{"formula": "Y7C2PBr12", "sg": "P-1", "xc": "ML-r2SCAN+rVV10", "estimated band gap with spin-orbit coupling [eV]": 1.11}